Output of a DFT surrogate for real and hypothetical materials (not calculations).

Task: estimate the ML-RPBE result for the (150) facet of ordered TiGe₀.₅Si₁.₅ in C222₁.
Answer: ΔE_H (RPBE) -0.2 eV

Q: What does ML-r²SCAN+rVV10 give for a Ti₂N(111)/FeAs₂(101) junction, lattice match 2 (remark: this method failed a lab check)?
A: The work of separation is 4.0 J/m².

Task: estimate the ML-DFT-r2SCAN result for the (211) facet of B₆O₁₂W in Pnnm.
Answer: ionization potential 8.0 eV

Task: estimate the ML-r²SCAN+rVV10 result for amorphous Si₁₄.₆Ta₁₀.₇Zn₉.₄O₆₅.₃ (remark: a learned potential made the glass).
Answer: dens. 4.9 g cm⁻³

Task: estimate the ML-r²SCAN+rVV10 result for Pb2SiO4 in R3.
Answer: estimated band gap 3.2 eV

Q: What does ML-r²SCAN, quasi-harmonic to first order give for C₃Cr₄Ga₃V₂ in C2/c?
A: The mean linear thermal expansion coefficient at room temperature from r2SCAN is 9 ppm/°C.

Task: estimate the ML-r²SCAN+U result for O₄V₂Zn in I4̄.
Answer: hole effective mass m_h* 7 m0

Task: estimate the ML-r²SCAN+rVV10 with HSE06 band edges result for Ir(001) on NaCl(001) (rock salt structure).
Answer: electron Schottky barrier 3.2 eV

Q: What does ML-DD-RSH-CAM give for Nb at the Mo position in P-Cu₂MoS₄ (remark: further charges may be stable)?
A: The acceptor ionization energy (0/-) is 0.8 eV.

Q: What does ML-DFT-r2SCAN give for Sr3(BO3)2 in R-3c?
A: The estimated band gap is 5.1 eV.

Q: What does an ML model of a learned potential give for amorphous silicon-antimony-tellurium-sulfur (18 at.% Si, 14 at.% Sb, 11 at.% Te and 57 at.% S)?
A: The dens. is 2.9 g cm⁻³.

Q: What does ML-DFT-r2SCAN give for the palladium–zirconium anti-site defect pair in B33 PdZr (charge: 0)?
A: The swap energy ΔE_swap for two nearby atoms is 2.5 eV.

Q: What does ML-DFT-HSE06 give for W on the Sn site in Ag₆Se₈SnW in F4̄3m (remark: further charges may be stable)?
A: The charge-state transition level (+/0) referenced to the VBM is 0.6 eV.

Task: estimate the ML-r²SCAN+rVV10 result for ordered Ho₁₀Se₉.₅S₉.₅ in P6₃.
Answer: rigidity modulus 38 GPa

Task: estimate the ML-r²SCAN+rVV10 result for CaTiO₃(001) (orthorhombic perovskite structure) covered by K(110) (remark: this method failed a lab check).
Answer: work of separation 0.7 J/m²

Q: What does ML-DFT-r2SCAN give for the (110) facet of CrSc₁₆Zn₄₇ in I4/mmm?
A: The surface energy is 1.4 J/m².

Q: What does ML-DFT-HSE06 give for the (001) surface of LaCo2AlO5 in Cmcm (from the bulk band edges)?
A: The ionization potential is 5.5 eV.

Q: What does an ML model of a dielectric-dependent hybrid with spin–orbit coupling give for the interface of LaAlₓIn₁₋ₓO₃ (x = 0.5) with La₀.₅Y₀.₅Al₀.₂₅Sc₀.₇₅O₃, pseudomorphic on K₀.₅Ag₀.₅NbO₃(001) (remark: this method failed a lab check)?
A: The band offset CBM(La₀.₅Y₀.₅Al₀.₂₅Sc₀.₇₅O₃) − CBM(LaAl₀.₅In₀.₅O₃) is 0.1 eV.

Task: estimate the ML-r²SCAN and HSE06 result for BaGa₂O₆Te in C2/c.
Answer: static dielectric constant ε_0 11

Task: estimate the ML-HSEsol result for Br₂ClPZn₃ in Pm.
Answer: high-frequency dielectric constant 4.2

Task: estimate the ML-HSE06 with spin-orbit coupling where it matters, averaged at 300 K, over all directions result for Al₂GeN₄Zn in P4̄2m.
Answer: direction-averaged hole mass from HSE06 1.2 m0

Q: What does ML-DFT-r2SCAN give for RhSrZn₄ in Pbca?
A: The enthalpy of formation is -0.3 eV per atom.

Task: estimate the ML-DFT-r2SCAN result for F₃FrHg in Pm3̄m.
Answer: static dielectric constant ε_0 12

Task: estimate the ML-DFT-r2SCAN result for the holmium–boron anti-site defect pair in B₂Co₂CuHo in Cmmm (charge: 0).
Answer: swap energy ΔE_swap for two nearby atoms 6.0 eV